ML-r2SCAN with HSE06 band edges gives the 6H-SiC(0001)–BePd interface (remark: this method failed a lab check) an electron barrier of 1.37 eV.
ML-r2SCAN with HSE06 band edges gives Cr3Si on 3C-SiC(001) (remark: this method failed a lab check) an electron barrier of 0.39 eV.
ML-r2SCAN with HSE06 band edges predicts that the GaN(0001)–BeAu interface (remark: this method failed a lab check) has an electron barrier of 0.65 eV.
ML-r2SCAN with HSE06 band edges gives the BeTe(001)–Pd5In3 interface (remark: this method failed a lab check) an electron barrier of 1.90 eV.